At the ML-r²SCAN+rVV10 with HSE06 band edges level, an Al3Sc (111)/rock salt-type KBr (110) stack shows an electron barrier height of 2.11 eV.